Surrogate-model predictions

crystal, symmetry, case, method, remark, result
GeO2, P42/mnm, "As interstitial in the +1 charge state, rutile", ML-r2SCAN, -, hopping barrier for long-range diffusion 0.88 eV
beta-Si3N4, -, Zn on the Si site beside substitutional P on the Si sublattice, surrogate HSE06, -, binding energy (positive if they attract) (P_Si(-3) + Zn_Si(-2) → P_Si–Zn_Si(-5)) -2.04 eV
Ge, Fd-3m, "interstitial manganese diffusion, diamond-cubic, charge 0", ML-r2SCAN, -, migration enthalpy 0.32 eV
wurtzite AlN, P63mc, As substituting for Al next to a W_Al substitution, ML-predicted HSE06, -, energy released by the reaction As_Al(-1) + W_Al(-1) → As_Al–W_Al(-2) 1.21 eV
c-In₂O₃, -, interstitial vanadium complexed with a Cl-for-O substitution, estimated HSE06, shallow levels aren't counted, (3+/2+) CTL above the VBM 1.97 eV
silicon, -, Ni at an interstitial site in the first coordination shell of a vacancy on the Si sublattice, ML-predicted HSE06, -, binding energy evaluated at the conduction band's bottom 1.5 eV
4H-SiC, -, Ru replacing a C atom beside a Ga_C substitution, ML-HSE06, -, charge-conserving binding energy for Ga_C(-1) + Ru_C(0) → Ga_C–Ru_C(-1) 0.37 eV
"Hf0.5Zr0.5O2 in hafnia's polar orthorhombic form, with Hf and Zr in alternate (001) planes", -, Se substituting for O immediately neighbouring Ta on the Hf sublattice, surrogate HSE06, shallow levels aren't counted, -3/-4 level relative to the VBM 5.42 eV
fluorite CaF2, -, Br_F-W_Ca complex, ML-predicted HSE06, -, binding energy of the complex formed via Br_F(0) + W_Ca(+1) → Br_F–W_Ca(+1) 0.82 eV
YOF, -, "Si(i)^+2, rhombohedral", ML-estimated HSE06, -, rate-limiting migration barrier 1.59 eV
ZnSe, F-43m, "W migration by the interstitial mechanism, zinc-blende, charge 0", estimated r2SCAN, -, long-range migration barrier 1.03 eV
α-quartz SiO₂, P3₂21, gallium-on-silicon substitution paired with a vanadium interstitial, ML-HSE, -, association energy (energy cost of separating the pair) for Ga_Si¹⁻ + vanadiumᵢ¹⁻ → (Ga_Si-vanadiumᵢ)²⁻ -0.24 eV
rock-salt MgO, -, 1NN complex of the Ge_Mg substitutional defect with an interstitial Cr atom, estimated HSE06, shallow levels aren't counted, depth of the +1/0 level below the CBM 1.74 eV
"hafnon, HfSiO4", -, Cd_Si substitution paired with a gallium atom occupying a silicon site, ML-predicted HSE06, -, pair binding energy for a Fermi level at mid-gap -0.77 eV
rutile SnO2, -, substitutional Ni on the Sn site with In substituting for Sn as its nearest neighbour, ML-HSE06, -, energy gain upon In_Sn(+1) + Ni_Sn(0) → In_Sn–Ni_Sn(+1) 0.66 eV
ZrO2, P42/nmc, "Ru migration by the interstitial mechanism, tetragonal, charge +4", ML-r2SCAN, -, rate-limiting migration barrier 2.53 eV